A fitted model's guesses for known or invented materials

| Crystal | Space group | Theory | ħω_p (intraband, unscreened) [eV] |
|---|---|---|---|
| YGa11Si | C2/m | ML-r2SCAN | 6.33 |
| Mg2LiTi | Fm-3m | ML-r2SCAN | 2.92 |
| GaIn6Sn2 | C2/m | ML-r2SCAN | 7.42 |
| Ti6Ir5Zn | Cm | ML-r2SCAN | 2.39 |
| CaZr3Sc2Pd6 | P21/c | ML-r2SCAN | 3.41 |
| Ge8Rh2O | C2/m | ML-r2SCAN | 2.91 |
| La2Pd3Zn4Ge | P-4m2 | ML-r2SCAN | 3.86 |
| Sc3AuCu | Cmcm | ML-r2SCAN | 3.27 |
| CaYbCuSnPd | Cmmm | ML-r2SCAN | 3.40 |
| Ru4Ir | I4/m | ML-r2SCAN | 8.91 |
| HfCo2As2 | I4/mmm | ML-r2SCAN | 3.51 |
| Fe11Co5 | Pm-3m | ML-r2SCAN | 6.03 |